## C18H18IBOS [P-1]
ML-r2SCAN+rVV10 results
estimated lowest direct bandgap: 2.7 eV

## Re2Cd3Tl5Se4Br15 [P2_1/m]
ML-HSE06 results
estimated lowest direct bandgap: 2.1 eV

## ordered Mn3HgMo1.5W0.5O8 [P-1]
ML-r2SCAN+U results
estimated lowest direct bandgap: 1.2 eV

## Al2TeS2 [I41md]
ML-HSE06 results
estimated lowest direct bandgap: 3.7 eV

## Li2FeO4 [Fd-3m]
ML-HSE06 results
estimated lowest direct bandgap: 2.7 eV

## BaSrCaBr6 [P21]
ML-HSE06 results
estimated lowest direct bandgap: 5.9 eV

## LiSbMoO6 [Cm]
ML-r²SCAN results
estimated lowest direct bandgap: 2.5 eV

## LaUO3 [P1]
ML-r2SCAN+U results
estimated lowest direct bandgap: 1.0 eV

## InCu2LaSr2O7 [Ima2]
ML-HSE06 results
estimated lowest direct bandgap: 3.0 eV

## Ge2V3O8 [C2/m]
ML-HSE06 results
estimated lowest direct bandgap: 1.7 eV

## RhSeI [R3m]
ML-vdW-DF-cx results
estimated lowest direct bandgap: 1.0 eV

## PbZrB2O6 [R3]
ML-r²SCAN results
estimated lowest direct bandgap: 4.6 eV

## C24H24I2Se2Si2 [P-1]
ML-r2SCAN+rVV10 results
estimated lowest direct bandgap: 1.8 eV

## Cs2Bi4O11 (cesium bismuth oxide) [C2/m]
ML-r²SCAN results
estimated lowest direct bandgap: 1.0 eV

## CsTiSe2 (cesium titanium selenide) [C2/c]
ML-HSE06 results
estimated lowest direct bandgap: 2.3 eV

## Hg2GeTeSe3 [P1]
ML-HSE06 results
estimated lowest direct bandgap: 1.0 eV

## Lu2ZnSe4 (lutetium zinc selenide) [Pnma]
ML-r2SCAN+rVV10 results
estimated lowest direct bandgap: 2.2 eV

## Cs2CaPu3O12 [P-1]
ML-r2SCAN+U results
estimated lowest direct bandgap: 1.3 eV

## W7Bi8Se12S14 [P3]
ML-r2SCAN+rVV10 results
estimated lowest direct bandgap: 0.6 eV

## ordered CdTe0.75S0.25 [P2_1/c]
ML-r²SCAN results
estimated lowest direct bandgap: 1.0 eV

## Mg10(CN2)9Br2 [P-3m1]
ML-HSE06 results
estimated lowest direct bandgap: 4.9 eV

## SnZnPoO5 [P1]
ML-r2SCAN+rVV10 results
estimated lowest direct bandgap: 2.7 eV

## C8H6BrKO3 [P2_1/c]
ML-r2SCAN+rVV10 results
estimated lowest direct bandgap: 3.5 eV

## CuSn3O7 [P-1]
ML-HSE06 results
estimated lowest direct bandgap: 3.2 eV

## La2CuTaO6 (lanthanum copper tantalum oxide) [P-1]
ML-r2SCAN+U results
estimated lowest direct bandgap: 2.4 eV

## Ga2BaSi2O8 [P-3]
ML-GW (G0W0 from r2SCAN) results
estimated lowest direct bandgap: 7.5 eV

## MgMn3I8 (magnesium manganese iodide) [R-3m]
ML-r2SCAN+U+rVV10 results
estimated lowest direct bandgap: 2.9 eV

## ScMoO4Cl [C2/m]
ML-r²SCAN results
estimated lowest direct bandgap: 3.4 eV

## Dy2Sn6Se9 (dysprosium tin selenide) [R-3m]
ML-r2SCAN+rVV10 results
remark: 4f levels left out
estimated lowest direct bandgap: 0.4 eV

## TlSrCaF5 (thallium strontium calcium fluoride) [P2_12_12_1]
ML-r²SCAN results
estimated lowest direct bandgap: 5.2 eV

## Cu3CaSr2Si12O30 [Cm]
ML-HSE06 results
estimated lowest direct bandgap: 4.5 eV

## PCoAs2O7 [P1]
ML-r2SCAN+U results
estimated lowest direct bandgap: 3.5 eV